Neural-network predictions for known or invented materials.

Formula; Method; Unrelaxed work of adhesion [J/m2]
rhodium(110)/α-In2Se3 monolayer (octahedral indium down); ML-r2SCAN+rVV10; 2.68
copper(110)/zirconium trisulfide monolayer; ML-r2SCAN+rVV10; 1.98
aluminum(111)/α-In2Se3 monolayer (octahedral indium down); ML-r2SCAN+rVV10; 0.87
tin(100)/gallium telluride monolayer; ML-r2SCAN+rVV10; 0.32